Values estimated by a neural network for known or invented materials

| Compound | Space group | Case | Method | Remark | Result |
|---|---|---|---|---|---|
| terbium hafnium nitride TbHfN₂ | R3̄m | - | ML-r2SCAN, quasi-harmonic to first order | - | average linear CTE at 300 K (r2SCAN) 7 ppm/°C |
| Ga₁₃Sb₆S₈₁ glass | - | - | an ML model of a learned potential | - | mass per unit volume 2.7 g cm⁻³ |
| iron gold chromium oxide FeAu₂CrO₄ | R3̄m | - | ML-r2SCAN+U | - | conduction-band effective mass 1.3 m0 |
| manganese tin telluride Mn₄SnTe₂ | I4/mmm | - | ML-r2SCAN+rVV10 | - | heat of formation -0.3 eV per atom |
| Y4Cu2Bi5 | P2/m | - | ML-r2SCAN+rVV10 | - | plasma frequency 3.9 eV |
| alpha-Al | - | dilute Pd impurity | ML-r2SCAN | - | enthalpy of solution from the pure element -1.5 eV |
| hexagonal MoS₂(0001) deposited on rhombohedral Fe₂O₃(0001) | - | - | ML-r2SCAN+rVV10 with HSE06 band edges | - | barrier height for holes going from the film to the substrate 0.4 eV |
| Sn2OsSi2 | P4/mbm | (201) surface | ML-r2SCAN | - | work function φ 4.5 eV |
| cubic ScNiBi(110) on top of fcc Cu(100), lattice match 3 | - | - | ML-r2SCAN+rVV10 | this method failed a lab check | work per unit area to separate the interface into two free surfaces 2.5 J m⁻² |
| 1L-MoS₂ in contact with TaS₂ | - | - | ML-r2SCAN+rVV10 | - | unrelaxed work of adhesion 0.3 J m⁻² |
| Ge₁₀Te₈₅Se₅ glass | - | - | ML-r2SCAN with HSE06's shift | a learned potential made the glass; this method failed a lab check | predicted optical band gap (Tauc) 0.6 eV |
| aluminum boride Al₂B | I4/mcm | (310) surface plane | ML-r2SCAN | - | work function φ 4.2 eV |